Estimates for ideal, clean interfaces

When an Al (110) (Fm3̄m)/CaSnO₃ (101̄4) (R3̄) stack is calculated with surrogate r2SCAN+rVV10 (remark: this method failed a lab check: work of separation), the work of separation is 2 J/m^2.
When a Cu (100) (Fm3̄m)/NdAlO₃ (011̄2) (R3̄c) stack is calculated with surrogate r2SCAN+rVV10 (remark: this method failed a lab check: work of separation), the work of separation is 1.1 J/m^2.
When a MnSb (101̄0) (P6₃/mmc)/HfRu (100) (Pm3̄m) stack is calculated with surrogate r2SCAN+rVV10, the work of separation is 3 J/m^2.
When a Ti₅Si₃ (101̄0) (P6₃/mcm)/HfO₂ (110) (Pca2₁) stack is calculated with surrogate r2SCAN+rVV10 (remark: this method failed a lab check: work of separation), the work of separation is 3.1 J/m^2.
We ran surrogate r2SCAN+rVV10 on a Ga₄GeO₈ (001) (C2/m)/CdS (110) (F4̄3m) stack and found that its work of separation is 0.5 J/m^2.
We ran surrogate r2SCAN+rVV10 on I4/mmm NbGa3(101) on F-43m BN(110) (remark: this method failed a lab check: work of separation) and found that its work of separation is 1.5 J/m^2.
We ran surrogate r2SCAN+rVV10 on a TiSi₂ (021) (Cmcm)/Bi₃Se₄ (0001) (R3̄m) stack and found that its work of separation is 1.2 J/m^2.
We ran surrogate r2SCAN+rVV10 on a Zn (101̄0) (P6₃/mmc)/Ni₂Si (001) (Pnma) stack and found that its work of separation is 3 J/m^2.